Surrogate-model predictions

Pnma PdGe (101)/Fd-3m C (100) interface by surrogate r2SCAN+rVV10 (remark: this method failed a lab check: work of separation) -> work of separation per unit area 3.04 J m⁻²